Estimates for ideal, clean interfaces

fergusonite GdNbO4(010) on a monoclinic TaON(111) substrate by estimated r²SCAN+rVV10 => work of separation 1.08 J/m²
Cmcm NiB(110) on C2/m HgCdO2(11-1) by estimated r²SCAN+rVV10 (remark: this method failed a lab check: work of separation) => work of separation 1.56 J/m²